Values estimated by a neural network.

pyrochlore Sm2Sn2O7 / ML-r2SCAN meta-GGA / vibrational energy at 0 K: 63.3 meV per atom
BaSrZn2Cd2Ge2O2 (space group P4/mmm) / ML-r2SCAN+rVV10 / ε2^inter(1.5 eV): 4.76
Ag2TiGaSe4 (space group I-4) / ML-r2SCAN+rVV10 / second-order elastic constant C44: 10.0 GPa
AuRb2Ta (space group R-3m) / ML-r2SCAN meta-GGA / ε1 at 633 nm: 0.9
LiSi (space group I41/acd) / ML-r2SCAN meta-GGA / vibrational free energy at 298 K: 21 meV per atom
anticotunnite Cs2S / ML-r2SCAN+rVV10 and r2SCAN / effective LO phonon energy ħω_LO: 22.7 meV
TiNb5Mo6 (space group Immm) / ML-r2SCAN meta-GGA / unscreened Drude plasma energy: 7.37 eV
SrBi11O16F3 (space group R3) / ML-r2SCAN meta-GGA / linear pressure coefficient of Eg: -46 meV/GPa
Ga3VO7 (space group R3m) / ML-HSE06 hybrid DFT / maximum local magnetic moment: 0.95 Bohr magnetons
La2ZnS4 (space group Fd-3m) / ML-DD-r2SCANH with spin-orbit coupling / offset of the lowest direct gap above the band gap computed with DD-r²SCANH: 0.010 eV
La4Ga2Au5 (space group P2/m) / ML-r2SCAN meta-GGA / root mean square (RMS) electron velocity on the Fermi surface: 3.69 ×10⁵ m/s
FeSc2AlO6 (space group P1), at 300 K / ML-r2SCAN+U / 100 × κC/(κP + κC): 5.4
Ag3Sb2 (space group P-3m1) / ML-r2SCAN meta-GGA / ε2 at 633 nm: 17.2
Cd3InCo3NiF20 (space group R3m) / ML-r2SCAN+U / vt: 2.55 km/s
Mn2AlRuRh12 (space group C2/c) / ML-r2SCAN meta-GGA / ε2^inter(1.5 eV): 55.4
Cu2CdGeS4 (space group Pmn21), N_{Ge} defect / ML-HSE06 hybrid DFT (remark: further charges may be stable) / (-/0) defect level below the bottom of the conduction band: 0.46 eV